Task: estimate the ML-DFT-r2SCAN result for B8 Ni9 (space group No. 119).
Answer: cohesive energy 5.61 eV/atom

Task: estimate the ML-DFT-r2SCAN result for B11 In36 N48 Rh1 (space group No. 1).
Answer: cohesive energy 4.29 eV/atom

Q: What does ML-DFT-r2SCAN give for ZnVO3F (space group P-1)?
A: The cohesive energy is 5.00 eV/atom.

Task: estimate the ML-DFT-r2SCAN result for Ge7Au11In2 (space group P-3m1).
Answer: cohesive energy 3.47 eV/atom

Task: estimate the ML-DFT-r2SCAN result for Ni6 Ru2 V1 (space group No. 12).
Answer: cohesive energy 5.05 eV/atom

Task: estimate the ML-DFT-r2SCAN result for Au4 Ni1 Zn2 (space group No. 139).
Answer: cohesive energy 3.14 eV/atom

Q: What does ML-DFT-r2SCAN give for TiAu4Zn5 (space group P4/mmm)?
A: The cohesive energy is 2.80 eV/atom.

Q: What does ML-DFT-r2SCAN give for Ag2 Mn2 Pt7 (space group No. 44)?
A: The cohesive energy is 5.00 eV/atom.

Task: estimate the ML-DFT-r2SCAN result for CaPdGa2 (space group Cmcm).
Answer: cohesive energy 3.65 eV/atom

Task: estimate the ML-r²SCAN+rVV10 result for Na4Bi2AsP (space group P2/m).
Answer: cohesive energy 2.46 eV/atom

Task: estimate the ML-DFT-r2SCAN result for Ni3 Ti2 Zn1 (space group No. 123).
Answer: cohesive energy 4.47 eV/atom

Task: estimate the ML-DFT-r2SCAN result for Mn1 Mo1 O6 Pd1 (space group No. 102).
Answer: cohesive energy 4.88 eV/atom